Approximate values from a learned model for materials that may not exist.

intermetallic Sc₂Mo₃Co [P6₃/mmc] by ML-r2SCAN meta-GGA -> E_f -0.05 eV atom⁻¹
TiV3Zn8Si12 [R3] by ML-r2SCAN meta-GGA -> E_f -0.11 eV atom⁻¹
Rh2IrCu [P4/mmm] by ML-r2SCAN meta-GGA -> E_f 0.01 eV atom⁻¹
Mg₂ZnNiO₄ (magnesium zinc nickel oxide) [P2/m] by ML-r2SCAN+U -> E_f -2.23 eV atom⁻¹
Sr₂InGaS₄ (strontium indium gallium sulfide) [Pbam] by ML-r2SCANh -> E_f -1.55 eV atom⁻¹
C₁₄H₁₁ErN₂O₁₁ [P1̄] by ML-HSE06 hybrid DFT -> E_f -0.78 eV atom⁻¹
intermetallic Y₄Ir₂Cu [R3̄m] by ML-r2SCAN meta-GGA -> E_f -0.67 eV atom⁻¹
Mg₅VS₆ (magnesium vanadium sulfide) [C2/m] by ML-r2SCAN meta-GGA -> E_f -1.62 eV atom⁻¹
Hf12Sc5Ta10Mo2W [F-43m] by ML-r2SCAN meta-GGA -> E_f 0.06 eV atom⁻¹
Np6In2Bi4S21 [Imm2] by ML-r2SCAN meta-GGA -> E_f -1.24 eV atom⁻¹
ordered AlAs₀.₂P₀.₈ [Cmc2₁] by ML-r2SCAN+rVV10 -> E_f -0.71 eV atom⁻¹
Ba2HfPt2 [P4/mbm] by ML-r2SCAN meta-GGA -> E_f -0.65 eV atom⁻¹